Estimated by a model fitted to DFT

Within ML-estimated r²SCAN+rVV10, Mg(0001) [P6<sub>3</sub>/mmc] on top of Ti<sub>2</sub>InN(0001) [P6<sub>3</sub>/mmc] is found to have an interfacial work of separation of 3.14 J/m2.
CuZn(110) in contact with MgSiN<sub>2</sub>(100) was studied in ML-estimated r²SCAN+rVV10 (remark: this method failed its lab check), where its interfacial work of separation equals 1.64 J/m2.